Predictions of a model fitted to DFT:

- CuAl on Cd2SeTe (110): ML-r2SCAN interfacial energy 0.91 J/m2
- amorphous Si56Mg20Y16Al8 oxide: ML-r²SCAN+rVV10 (remark: a learned potential made the glass) ΔE_form -3.14 eV atom⁻¹